Approximate values: calculated results with some random noise added.

The approximate r2SCAN+rVV10 with HSE06 band edges functional places the conduction band step from AgAlO2 to Sr2NBr for a Sr2NBr (10-14) [R-3m]/AgAlO2 (10-10) [P6_3/mmc] heterostructure at about 1.84 eV.
When the Ge/Si0.25Ge0.75(001) heterojunction with an interfacial Ge or Si atom replaced by N (1.59·10¹⁴ at./cm²) (remark: another sort of site lies lower; the alloy is an ordered stand-in) is treated with approximate r2SCAN meta-GGA, the partitioning energy (bulk Ge minus bulk Si0.25Ge0.75) is about 0.19 eV.
Within approximate r2SCAN meta-GGA, the GB segregation free energy for ruthenium in copper at 600 K comes to about -0.3 eV.
Entry for Pt migration by the interstitial mechanism in YF3 (Pnma, orthorhombic, charge +2): approximate r2SCAN meta-GGA migration barrier E_m in the [0 1 0] direction = about 1.78 eV.
Approximate HSE06 hybrid DFT | N on O's site next to Sr on Hf's site in HfO2 (Pca21) | pair binding energy (> 0 is attractive) for N_O⁻¹ + Sr_Hf⁻² → (N_O-Sr_Hf)⁻³ | about -0.44 eV
The predicted metastable double acceptor level (-1/-2) below E_c for a Mg–N defect pair (Mg_Ti–N_O) in anatase TiO2 (I4_1/amd), using approximate HSE06 hybrid DFT, is about 1.06 eV.
[approximate HSE06+SOC] The conduction band step from Si0.21875Ge0.78125 to Si0.34375Ge0.65625 for Si0.21875Ge0.78125/Si0.34375Ge0.65625 on Si0.34375Ge0.65625(001) is about -0.24 eV.
As for Be on Ga's site next to Ga on As's site in zinc-blende GaAs (F-43m), the donor level (+1/0) below E_c with approximate HSE06 hybrid DFT comes out at about 1.4 eV.
Property: ΔE (substituting for Si in Si atomic layer 2, relative to the main interface site); system: Te substituting for Ge or Si at the Si0.75Ge0.25/Si(001) heterointerface (1.69·10¹⁴ at./cm²) (remark: the alloy is an ordered stand-in); approximate r2SCAN meta-GGA value: 0.04 eV.
This section concerns interstitial Pt diffusion in diamond-cubic C (neutral charge state), whose E_m (3D) in approximate HSE06 hybrid DFT is about 4.9 eV.
Q: What is the approximate r2SCAN meta-GGA pair binding energy (> 0 is attractive) for F_O⁻¹ + F_O⁻¹ → (F_O-F_O)⁻² for a F–F defect pair (F_O–F_O) in low quartz (SiO2)? A: -0.92 eV.
For a SrTiO3 (110) [Pm-3m]/GaGeTe (0001) [R-3m] heterostructure, the conduction band step from GaGeTe to SrTiO3 expected from approximate r2SCAN+rVV10 with HSE06 band edges is about 0.67 eV.
Modelling the In0.1875Al0.375Ga0.4375As/GaAsSb (12.5% Sb) interface (substrate: In0.1875Al0.8125As(110)) with approximate HSE06+SOC, one finds that the conduction band step from In0.1875Al0.375Ga0.4375As to GaAs0.875Sb0.125 is about -0.45 eV.
